{"formula": "K2CoS2", "sg": "Ibam", "case": "(150) surface, from the bulk band edges", "xc": "ML-r²SCAN+rVV10", "VBM depth below vacuum [eV]": 3.4}
{"formula": "hexagonal Li3As(0001) on orthorhombic AgCd2GaS4(100)", "xc": "ML-r²SCAN+rVV10 with HSE06 band edges", "valence band lineup (Li3As measured from AgCd2GaS4) [eV]": 1.5}